Within ML-r²SCAN, the Ta2Al (332) surface (I4/mcm) is found to have a surface energy of 2.68 J/m2.